Hf3PdZn4 in Pm was studied in ML-r2SCAN, where its maximum ρλ over the transport axes equals 31.2 ×10⁻¹⁶ Ω m².

Within ML-r2SCAN, AlBa2Ga6 in P-3m1 is found to have a perceptual lightness L* of 83.2.

the hexagonal strontium(10-10)/orthorhombic potassium peroxide (111) interface, coincidence cell 3 was studied in ML-r²SCAN+rVV10, where its smallest cross-interface atomic separation equals 2.56 angstrom.

Within ML-r2SCAN, Ag2AuIn9La12 in Cmcm is found to have a Fermi-level density of states of 0.72 per eV per atom.

Within ML-r2SCAN, AlGa3GeLa2Pd3 in C2/m is found to have a cohesive energy (E_coh) of 4.45 eV atom⁻¹.

Within ML-r2SCAN, Al2MgZn3 in Pmm2 is found to have a real permittivity ε′ at 633 nm of -30.1.

Within ML-r2SCAN, Ba6In2Ni in P-62m is found to have a P-wave velocity V_P of 2.27 km/s.

Within ML-r²SCAN+rVV10, Br2INbS in C2 is found to have an electron effective mass for density of states calculations of 5.1 mₑ.